Approximate values from a learned model for known or invented materials (not simulated directly).

compound & space group & case & method & E$_{vac}$ − E$_F$ [eV] \\
\hline
(010) orthorhombic Ca$_6$Sc$_4$Ga$_{10}$AgIr$_8$ surface & Immm & - & ML-DFT (r2SCAN) & 3.40 \\
(010) monoclinic Zr$_3$NbP$_8$ surface & Pm & - & ML-DFT (PBEsol) & 4.41 \\
(10-12) hexagonal Ni$_3$SnBi$_2$ surface & P6$_3$/mmc & - & ML-r²SCAN+rVV10 & 4.26 \\
Co6Ge2B & P-62m & (11-21) surface & ML-DFT (r2SCAN) & 4.67 \\